Estimates, from a fitted model

# ML-estimated formation enthalpy [eV/at.]
PbMo3 | 0.20
NdNaK2Cl6 | -2.4
Si4N13 | -0.18
Er2NiO4 | -3.1
La3Ge0.25Ni2O6.7 | -2.8
BaLiN [Pnma] | -0.57
LuS3Rh [Pnma] | -1.4
GeCr6Te10 [R-3m] | -0.36
Pt2Be | -0.49
Hf0.94Y0.06O1.925 | -3.9
InTaS4 | -0.9
P9Pt25 | -0.39
Cu3SbTe4 | -0.12
In24Y5 | -0.34
ordered AlI1.5Cl1.5 | -1.3
Sm3B5O12 [Pmna] | -3.3